Estimated by a model fitted to DFT

rock-salt PaN (100) on a cubic SiC2N4 (100) substrate by estimated r2SCAN+rVV10 (remark: this method failed a lab check: work of separation) → work of separation per unit area 2.44 J m-2
Im-3m W(111) on Pm-3m Na3OCl(100) by estimated r2SCAN+rVV10 (remark: this method failed a lab check: work of separation) → work of separation per unit area 2.47 J m-2
hexagonal Cd (10-10) on an orthorhombic Sn2S3 (001) substrate by estimated r2SCAN+rVV10 (remark: this method failed a lab check: work of separation) → work of separation per unit area 0.45 J m-2
orthorhombic SrSi6N8 (100) on a cubic InAs (110) substrate by estimated r2SCAN+rVV10 → work of separation per unit area 1 J m-2
P63/mmc InGaO3(10-12) on Fm-3m CdF2(111) by estimated r2SCAN+rVV10 → work of separation per unit area 1.32 J m-2
rhombohedral PdCoO2 (01-12) on a rhombohedral B6As (10-11) substrate by estimated r2SCAN+rVV10 (remark: this method failed a lab check: work of separation) → work of separation per unit area 2.36 J m-2
WC-type ZrTe (10-11) on a tetragonal FePt (100) substrate by estimated r2SCAN+rVV10 → work of separation per unit area 3.51 J m-2
cubic NbO (110) on a tetragonal GeO2 (110) substrate by estimated r2SCAN+rVV10 (remark: this method failed a lab check: work of separation) → work of separation per unit area 1.94 J m-2
bcc V (110) on a trigonal SiO2 (10-11) substrate by estimated r2SCAN+rVV10 (remark: this method failed a lab check: work of separation) → work of separation per unit area 3.23 J m-2
orthorhombic SrSnO3 (010) on a tetragonal ZnGa2Se4 (100) substrate by estimated r2SCAN+rVV10 → work of separation per unit area 0.38 J m-2
cubic HfW2 (111) on a B2 HoMg (100) substrate by estimated r2SCAN+rVV10 → work of separation per unit area 3.74 J m-2
cubic LaMg (110) on an orthorhombic Nb2B3 (010) substrate by estimated r2SCAN+rVV10 → work of separation per unit area 3.07 J m-2
hexagonal Nb5N6 (0001) on a hexagonal BN (0001) substrate by estimated r2SCAN+rVV10 (remark: this method failed a lab check: work of separation) → work of separation per unit area 0.97 J m-2
monoclinic ZrTe3 (10-1) on a β-WP2 (111) substrate by estimated r2SCAN+rVV10 → work of separation per unit area 1.12 J m-2
P6/mmm YCu5(11-21) on Pnma TiB(210) by estimated r2SCAN+rVV10 → work of separation per unit area 3.58 J m-2
α-B6O (01-12) on a vacancy-ordered double perovskite Cs2ZrCl6 (100) substrate by estimated r2SCAN+rVV10 → work of separation per unit area 0.35 J m-2
P63/mmc Mg(0001) on P21/m Pt6Si5(001) by estimated r2SCAN+rVV10 → work of separation per unit area 2.64 J m-2
interface between TiN (001) and B-terminated VB2 (0001) by estimated r2SCAN+rVV10 (remark: this method has passed no lab check, and failed one on pairs that react) → interface separation energy 2.61 J m-2
Im-3m Cs(110) on R-3m Ca2PI(10-14) by estimated r2SCAN+rVV10 (remark: this method failed a lab check: work of separation) → work of separation per unit area 0.29 J m-2
trigonal La2O2Se (0001) on a trigonal Ge2Sb2Te5 (0001) substrate by estimated r2SCAN+rVV10 → work of separation per unit area 0.48 J m-2
orthorhombic SrCaGe (100) on a rhombohedral ZnTiO3 (0001) substrate by estimated r2SCAN+rVV10 → work of separation per unit area 2.07 J m-2
hexagonal Sr (0001) on a tetragonal MoO2 (101) substrate by estimated r2SCAN+rVV10 → work of separation per unit area 2.66 J m-2
Pm-3m VIr3(111) on P-3m1 SrZn2P2(0001) by estimated r2SCAN+rVV10 (remark: this method failed a lab check: work of separation) → work of separation per unit area 2.29 J m-2
β′-TaRu (101) on a C15 ZrW2 (110) substrate by estimated r2SCAN+rVV10 → work of separation per unit area 5.15 J m-2
monoclinic HgCdO2 (010) on a cubic KZnF3 (110) substrate by estimated r2SCAN+rVV10 → work of separation per unit area 0.82 J m-2
tetragonal CaHCl (001) on an orthorhombic Na2PtO2 (001) substrate by estimated r2SCAN+rVV10 → work of separation per unit area 0.24 J m-2
F-43m TiPtGe(110) on Pnma YAlO3(100) by estimated r2SCAN+rVV10 → work of separation per unit area 1.93 J m-2
cubic Mo3Si (100) on a tetragonal HfSiS (001) substrate by estimated r2SCAN+rVV10 → work of separation per unit area 1.87 J m-2
P42/mnm IrO2(100) on P63mc ZnO(0001)B by estimated r2SCAN+rVV10 (remark: this method failed a lab check: work of separation) → work of separation per unit area 2.43 J m-2
interface between Al (111) and Ni2Si (100) by estimated r2SCAN+rVV10 (remark: this method has passed no lab check, and failed one on pairs that react) → interface separation energy 3.12 J m-2
interface between Pt (001) and MoN-terminated MoN (11−20) by estimated r2SCAN+rVV10 (remark: this method has passed no lab check, and failed one on pairs that react) → interface separation energy 4.18 J m-2
tetragonal CoGa3 (111) on a cubic RuAl (100) substrate by estimated r2SCAN+rVV10 → work of separation per unit area 4.85 J m-2